ML estimates for possibly hypothetical materials (not first-principles results):

Calculations on C8H4MnO4 (P2/c) with ML-HSE yield an estimated band gap of 3.4 eV.